Rough figures, taken from calculations and perturbed at random.

The approximate HSE06 value of the (+/0) defect level above the top of the valence band for $\mathrm{B_{Si}}$-$\mathrm{C_{Si}}$ in 4H-carborundum is about -0.12 eV.
For the (−/2−) defect level above the top of the valence band of $\mathrm{Ag_{Cd}}$-$\mathrm{P_{Te}}$ in cadmium(II) telluride, approximate r2SCAN yields about 1.03 eV.
The approximate r2SCAN (+/0) defect level above the top of the valence band for $\mathrm{Li_{Al}}$-$\mathrm{Zn_{Al}}$ in aluminium nitride is -0.09 eV.
For $\mathrm{F_{O}}$-$\mathrm{La_{Hf}}$ in polar orthorhombic hafnium dioxide (Pca2$_{1}$, orthorhombic) (remark: the host may rearrange around F_O–La_Hf(+2)), the (2+/+) defect level above the top of the valence band at the approximate HSE06 level of theory is 0.46 eV.
Note on $\mathrm{Si_{C}}$-$\mathrm{v_{C}}$ in diamond (carbon): (−/2−) defect level above the top of the valence band with approximate r2SCAN is about 1.34 eV.
At the approximate r2SCAN level, the (0/−) defect level above the top of the valence band for $\mathrm{Ga_{Al}}$-$\mathrm{Mg_{Al}}$ in corundum (aluminium oxide) is 0.68 eV.
[approximate HSE06] The (−/2−) defect level above the top of the valence band for O on P's site next to a vacancy of In in zinc-blende InP (F-43m) (remark: O_P–v_In can rearrange into a lower defect) is about 0.65 eV.
The approximate HSE06 data give the (+/3−) defect level above the top of the valence band for C on O's site next to N on O's site in monoclinic ZrO2 (P21/c) (remark: a level of C_O–N_O may be missing) as about 3.57 eV.
System: $\mathrm{Ca_{Hf}}$-$\mathrm{Li_{i}}$ in m-hafnium dioxide (remark: the host may rearrange around Ca_Hf–Li_i(+1)); functional: approximate PBE0; (+/−) defect level above the top of the valence band: 1.60 eV.
With exchange and correlation described by approximate HSE06, the (0/2−) defect level above the top of the valence band for $\mathrm{C_{O}}$-$\mathrm{S_{O}}$ in monoclinic gallia (remark: at or just beyond a band edge in HSE06) is 4.81 eV.
When $\mathrm{Ga_{Si}}$-$\mathrm{F_{i}}$ in 4H-carborundum (P6$_{3}$mc, hexagonal) is treated with approximate r2SCAN, the (0/2−) defect level above the top of the valence band is about 0.9 eV.
Density functional theory with approximate HSE06 puts the (+/0) defect level above the top of the valence band for $\mathrm{F_{O}}$-$\mathrm{Zr_{Sc}}$ in C-type scandium(III) oxide at about 4.57 eV.
According to approximate PBE0, the (3−/5−) defect level above the top of the valence band for $\mathrm{F_{O}}$-$\mathrm{v_{Hf}}$ in polar orthorhombic hafnium dioxide (Pca2$_{1}$, orthorhombic) (remark: F_O–v_Hf(-5) may not be converged; F_O–v_Hf can rearrange into a lower defect) equals about 6.75 eV.
Applied to a $\mathrm{B_{Si}}$ center in α-quartz silicon dioxide, approximate PBE0 gives the (+/0) defect level above the top of the valence band as 0.24 eV.
For C on Si's site next to Mg on Si's site in α-quartz SiO2 (P3221) (remark: C_Si–Mg_Si can rearrange into a lower defect), the (0/−) defect level above the top of the valence band at the approximate PBE0 level of theory is about 3.23 eV.
